{"formula": "HfAg3In", "sg": "R-3m", "xc": "ML-DFT-r2SCAN", "formation energy [eV/atom]": -0.02}
{"formula": "SrAg2SiSe4", "sg": "I222", "xc": "ML-r²SCAN+rVV10", "shear modulus [GPa]": 17.0}
{"formula": "Y3TaB3Ir3N4", "sg": "Pc", "case": "(010) surface", "xc": "ML-DFT-r2SCAN", "surface energy [J/m2]": 1.83}
{"formula": "cubic TiN(100)/rhombohedral GeSb2Te4(0001) stack, coincidence cell 2", "xc": "ML-r²SCAN+rVV10 with HSE06 band edges", "remark": "this method failed a lab check", "electron barrier [eV]": -0.32}